* Ba₃(BO₃)P (No. 194), potassium atom occupying a barium lattice site: ML-r2SCAN with HSE06 band edges (remark: further charges may be stable) acceptor level (-/0) above E_v 0.19 eV
* amorphous Ta82B14C4: ML-r²SCAN (remark: a learned potential made the glass) density ρ 15.34 g/cm^3
* (111)-oriented Y₄Ti₄BeB₄N₅ surface (No. 12): ML-r²SCAN specific surface energy 1.80 J m-2
* amorphous germanium-tellurium-sulfur (13 at.% Ge, 23 at.% Te and 64 at.% S): ML-r2SCAN+rVV10 (remark: a learned potential made the glass) density ρ 3.37 g/cm^3
* amorphous Si₁₉.₂Al₇.₇Zn₇.₃Ba₄.₂O₆₁.₅: ML-r²SCAN (remark: a learned potential made the glass) static dielectric constant 7.14
* amorphous Sr/Zn-doped ZrO₂ (12 cation % Sr and 7 cation % Zn): ML-r2SCAN+rVV10 (remark: a learned potential made the glass) density ρ 5.34 g/cm^3
* In(101)/orthorhombic perovskite-structured LaInO₃(001) stack: ML-r2SCAN+rVV10 with HSE06 band edges n-SBH 1.37 eV
* In₉As₆Ir₂₅ (No. 65): ML-r²SCAN predicted band-gap energy 0.00 eV
* aluminium (No. 223), gallium dissolved at low concentration: ML-r²SCAN enthalpy of solution from the pure element 0.28 eV
* potassium tellurate(IV) (No. 14), (100) face: ML-r2SCAN+rVV10 ionization potential 4.77 eV
* Ba₇GdSn₂O₄ (No. 14): ML-r2SCAN+rVV10 predicted band-gap energy 0.00 eV
* amorphous silver-selenium (12 at.% Ag and 88 at.% Se): ML-r2SCAN+rVV10 (remark: a learned potential made the glass) elastic modulus 18.3 GPa